Output of a DFT surrogate for materials that may not exist.

With ML-r2SCAN+rVV10, we obtain for Ir (001) on BaSO4 (100) an interface spacing of 2.03 Å.
With ML-r2SCAN+rVV10, we obtain for Pt (001) on NbO (110) an interface spacing of 1.82 Å.
With ML-r2SCAN+rVV10, we obtain for Ni (111) on C54-structured TiSi2 (111) an interface spacing of 1.43 Å.
Calculations on NiAl (110) on Hf-terminated SrHfO3 (101) with ML-r2SCAN+rVV10 yield an interface spacing of 2.15 Å.
With ML-r2SCAN+rVV10, we obtain for Ni (111) on Ti-terminated Ti5Si3 (0001) an interface spacing of 1.35 Å.
Calculations on Pt (001) on rutile-structured TiO2 (110) with ML-r2SCAN+rVV10 yield an interface spacing of 1.82 Å.
With ML-r2SCAN+rVV10, we obtain for Ru (0001) on W-terminated W2B (001) an interface spacing of 2.18 Å.
Calculations on Rh (111) on CeO2 (111) with ML-r2SCAN+rVV10 yield an interface spacing of 1.81 Å.